{"compound": "Zn0.5625Mg0.4375Se0.9375Te0.0625/In0.375Al0.625As on In0.75Ga0.25As(001)", "method": "ML-HSE06 + spin-orbit coupling", "remark": "this method failed a lab check", "valence band offset (Zn₀.₅₆₂₅Mg₀.₄₃₇₅Se₀.₉₃₇₅Te₀.₀₆₂₅ relative to In₀.₃₇₅Al₀.₆₂₅As) [eV]": -0.82}
{"compound": "AlP0.375Sb0.625/InAs0.5625P0.4375 on InP(001)", "method": "ML-HSE06 + spin-orbit coupling", "remark": "this method failed a lab check", "valence band offset (AlP₀.₃₇₅Sb₀.₆₂₅ relative to InAs₀.₅₆₂₅P₀.₄₃₇₅) [eV]": 0.13}